Rough figures, taken from calculations and perturbed at random

Formula & Space group & System & Method & Binding energy E$_{b}$ (> 0 is attractive) for $\mathrm{O_{C}}^{+}$ + $\mathrm{V_{C}}^{0}$ -> ($\mathrm{O_{C}}$-$\mathrm{V_{C}}$)$^{+}$ [eV] \\
\hline
4H-carborundum & P6$_{3}$mc & pair made of a C vacancy and a substitutional O impurity at the C site & approximate DFT-HSE06 & 2.27 \\